Machine-learning estimates for possibly hypothetical materials:

We ran ML-r2SCAN and r2SCAN+rVV10 on WTeSe [R3m] and found that its static permittivity is 13.9.

When Gd(SeO4)F [Pnma] is calculated with ML-r2SCAN and HSE06, the static permittivity is 8.0.

We ran ML-r²SCAN on PrSmAl2O6 [R32] and found that its static permittivity is 23.8.

We ran ML-r²SCAN on CsKPtP2 [Cmcm] and found that its static permittivity is 12.4.

We ran ML-r²SCAN on SrTe2S2O13 [P21] and found that its static permittivity is 10.9.

We ran ML-r²SCAN on Si2Pb10Se2S11 [I4/m] and found that its static permittivity is 67.

We ran ML-r2SCAN+U and PBEsol+U on BaLu2CoO5 [Pnma] and found that its static permittivity is 19.3.

We ran ML-r2SCANh on Mg6HfO8 [Fm-3m] and found that its static permittivity is 11.0.

When Ba3W2O9 [R-3m] is calculated with ML-r2SCAN0, the static permittivity is 21.9.

When NaCd4P3 [R-3m] is calculated with ML-r²SCAN, the static permittivity is 36.3.

When PrSc3Bi7IO16 [C2/c] is calculated with ML-r2SCAN and HSE06, the static permittivity is 32.7.

We ran ML-r2SCAN and r2SCAN+rVV10 on K3TaO4 [Pnma] and found that its static permittivity is 6.51.